Estimates for ideal, clean interfaces

ML-r2SCAN+rVV10 predicts that I4/mcm Hf2Ge(211) on Cmcm NiB(010) has a work of separation of 3.39 J/m². ML-r2SCAN+rVV10 predicts that Y₅Ge₃(0001) on a Ta₂Ni(110) substrate has a work of separation of 3.64 J/m². ML-r2SCAN+rVV10 predicts that Fd-3m Bi2Ir2O7(110) on P63/mmc Cr2AlC(0001) has a work of separation of 4.18 J/m². ML-r2SCAN+rVV10 gives Sb(0001) on Al2O3(11−20) (corundum structure) (remark: this method failed a lab check: a work of adhesion's change between two substrates) a work of separation of 0.33 J/m². ML-r2SCAN+rVV10 gives MgSe(100) on a Ba₃P₄(110) substrate a work of separation of 0.47 J/m². ML-r2SCAN+rVV10 gives Fm-3m LaMg3(100) on Cmcm HfTe5(010) a work of separation of 1.79 J/m². ML-r2SCAN+rVV10 predicts that TmTl(110) on a Nb₅Te₄(110) substrate has a work of separation of 1.27 J/m². ML-r2SCAN+rVV10 predicts that RhSi(111) on a hexagonal MoS₂(0001) substrate (remark: this method failed a lab check: work of separation) has a work of separation of 1.27 J/m².